All results below come from a machine-learned surrogate that estimates what the named method would give; none is a calculation or measurement. Some random noise has been added.

In the case of the Zn-on-Al substitution as a nearest neighbour of substitutional Y on the Al site in Al2O3 (C2/m), the neutral binding energy (referenced to the two isolated neutral defects, positive if pairing is favoured) from estimated HSE06 is about 1.01 eV.
What does estimated HSE06 give for the neutral-pair binding energy of the F-on-O substitution and one Ca atom in place of a host Zn atom side by side in ZnO (P63mc)? about 0.70 eV.
According to estimated HSE06, the neutral-state binding energy for a pair of adjacent defects in ZnTe comprising vanadium occupying one Zn site and one Mg atom in place of a host Zn atom equals 1.0 eV.
With the estimated HSE06 functional, the pair stabilization energy (energy saved by combining two neutral defects into a neutral complex) for Ba occupying one La site in the first coordination shell of substitutional Bi on the O site in hexagonal La2O3 works out to 0.7 eV.
Applied to an adsorbed Cl atom and the Mn_W substitutional defect on neighbouring sites in monolayer WS2, estimated HSE06 gives the pair binding energy (neutral charge states, negative if unbound) as 1.4 eV.
